crystal  theory  remark  work of interfacial separation [J/m^2]
film of tetragonal BaNb₄O₆(001) on cubic HfB₁₂(110)  ML-r2SCAN+rVV10  this method failed a lab check  2.16
film of cubic CsH(110) on cubic CdS(110)  ML-r2SCAN+rVV10  this method failed a lab check  0.97
film of fluorite ThO₂(111) on monoclinic As₂Te₃(001)  ML-r2SCAN+rVV10  this method failed a lab check  0.35
film of orthorhombic BaTiO₃(100) on tetragonal WO₃(001)  ML-r2SCAN+rVV10  this method failed a lab check  0.70
film of trigonal MgCl₂(0001) on cubic ScNiBi(110)  ML-r2SCAN+rVV10  this method failed a lab check  0.20
Fm-3m Rh(111) on Pmc21 ScAlN2(110) [wurtzite (10-10)]  ML-r2SCAN+rVV10  this method failed a lab check  2.70
I-42d ZnSiAs2(110) on I-42d MgGeP2(100)  ML-r2SCAN+rVV10  this method failed a lab check  1.03
film of tetragonal TiAl(001) on cubic ZnS(111)B, lattice match 2  ML-r2SCAN+rVV10  this method failed a lab check  3.42
film of L12 HfIr₃(100) on rhombohedral SmSI(0001)  ML-r2SCAN+rVV10  this method failed a lab check  0.71
film of tetragonal Na₂HgO₂(001) on monoclinic CuNbO₃(110)  ML-r2SCAN+rVV10  this method failed a lab check  0.60
C2/c Ba2ZnO3(001) on I41/a SrWO4(001)  ML-r2SCAN+rVV10  this method failed a lab check  0.98
film of cubic InP(110) on trigonal BaMg₂Bi₂(0001)  ML-r2SCAN+rVV10  this method failed a lab check  0.75
film of tetragonal Ba₂ZrO₄(001) on cubic CrN(100)  ML-r2SCAN+rVV10  this method failed a lab check  1.25
film of cubic ZrB₁₂(100) on cubic BAs(110)  ML-r2SCAN+rVV10  this method failed a lab check  2.14
film of bcc K(110) on cubic Bi₂Sn₂O₇(110)  ML-r2SCAN+rVV10  this method failed a lab check  1.18
film of trigonal La₂O₂Se(011̄1) on tetragonal BaSrTi₂O₆(100) [perovskite (110)]  ML-r2SCAN+rVV10  this method failed a lab check  1.01
P-4m2 CdZnTe2(112) [zincblende (110)] on Ima2 Ba2In2O5(100)  ML-r2SCAN+rVV10  this method failed a lab check  1.53
film of pyrite-type PdAs₂(110) on SiO₂(001) (P4₁2₁2)  ML-r2SCAN+rVV10  this method failed a lab check  1.29
P41212 SiO2(100) on P63/mmc AuSn(10-10)  ML-r2SCAN+rVV10  this method failed a lab check  1.64
film of orthorhombic InVO₄(010) on 4H SiC(112̄0)  ML-r2SCAN+rVV10  this method failed a lab check  2.26
film of hexagonal TaS₂(0001) on cubic SrTiO₃(100), lattice match 2  ML-r2SCAN+rVV10  this method failed a lab check  0.52
film of orthorhombic ScGe(010) on cubic ScPtSb(110), lattice match 2  ML-r2SCAN+rVV10  this method failed a lab check  1.74
P63/mmc MoSe2(0001) on P-62m CaP(10-10)  ML-r2SCAN+rVV10  this method failed a lab check  0.65
film of fcc Al(111) on tetragonal Hf₃Te₂(001)  ML-r2SCAN+rVV10  this method failed a lab check  0.49
I-42d CuAlSe2(101) on Fd-3m Y2Ti2O7(110)  ML-r2SCAN+rVV10  this method failed a lab check  0.81
P4/mmm SrNb4O6(001) on Imma Zn2SnO4(010) [spinel (110)]  ML-r2SCAN+rVV10  this method failed a lab check  2.32
Pm-3m YPd3(100) on Fm-3m SrSe(100)  ML-r2SCAN+rVV10  this method failed a lab check  1.34
film of tetragonal BaTiO₃(110) on rhombohedral Al₂O₃(0001)  ML-r2SCAN+rVV10  this method failed a lab check  1.68
film of monoclinic Li₃TaO₄(001) on spinel ZnRh₂O₄(100)  ML-r2SCAN+rVV10  this method failed a lab check  1.67
film of orthorhombic ScSi(010) on L12 VRh₃(111)  ML-r2SCAN+rVV10  this method failed a lab check  3.61
film of hexagonal V₂AlC(0001) on monoclinic Ga₂O₃(100)  ML-r2SCAN+rVV10  this method failed a lab check  2.42
Pm-3n W(111) on Fm-3m Mg2Si(111)  ML-r2SCAN+rVV10  this method failed a lab check  3.09